Estimates for ideal, clean interfaces

[surrogate r2SCAN+rVV10] I4/mmm WSi2(001)/F-43m VFeSb(100) interface (remark: this method failed a lab check: work of separation): work of separation W_sep = 3.2 J/m²
[surrogate r2SCAN+rVV10] Ibam SiS2(010)/P4_2/mnm SnO2(100) interface: work of separation W_sep = 0.26 J/m²
[surrogate r2SCAN+rVV10] Pna2_1 ZnGeN2(010)/R-3m CaCN2(01-12) interface: work of separation W_sep = 0.98 J/m²
[surrogate r2SCAN+rVV10] Fm-3m Co2MnSi(110)/Pm-3m AuZn(111) interface: work of separation W_sep = 2.66 J/m²
[surrogate r2SCAN+rVV10] P6/mmm ScB2(10-11)/P2_12_12_1 BaSiO3(001) interface (remark: this method failed a lab check: work of separation): work of separation W_sep = 1.35 J/m²
[surrogate r2SCAN+rVV10] P-6m2 NbN(10-10)/I4/mmm In(101) interface: work of separation W_sep = 1.09 J/m²
[surrogate r2SCAN+rVV10] Pnma Pt2Ge3(100)/R-3 CrI3(0001) interface (remark: this method failed a lab check: work of separation): work of separation W_sep = 0.73 J/m²
[surrogate r2SCAN+rVV10] P-3m1 Ti2O(0001) on R-3m RbPrSe2(10-11) (remark: this method failed a lab check: work of separation): work of separation W_sep = 1.27 J/m²
[surrogate r2SCAN+rVV10] I4/mmm TiH2(101)/P-3m1 ZrTe2(0001) interface: work of separation W_sep = 0.58 J/m²
[surrogate r2SCAN+rVV10] Fm-3m TbAs(100)/F-43m InP(100) interface (remark: this method failed a lab check: work of separation): work of separation W_sep = 1.19 J/m²
[surrogate r2SCAN+rVV10] Pm-3m MgPd(100)/Fm-3m Th(111) interface: work of separation W_sep = 3.54 J/m²
[surrogate r2SCAN+rVV10] R-3m UO2F2(0001) on P4/mbm RbAlF4(001): work of separation W_sep = 0.15 J/m²
[surrogate r2SCAN+rVV10] R-3m Sr3V2O8(0001)/Fddd RuAl2(101) interface: work of separation W_sep = 0.73 J/m²
[surrogate r2SCAN+rVV10] P4/mmm FeNi(101)/P6_3/mcm Nb5N6(0001) interface: work of separation W_sep = 2.27 J/m²
[surrogate r2SCAN+rVV10] P6_3/mmc Ta2GaC(0001)/P-6m2 InSe(0001) interface (remark: this method failed a lab check: work of separation): work of separation W_sep = 1.88 J/m²
[surrogate r2SCAN+rVV10] Pm-3m VTc(110)/Pm-3m BaNbO3(110) interface: work of separation W_sep = 2.33 J/m²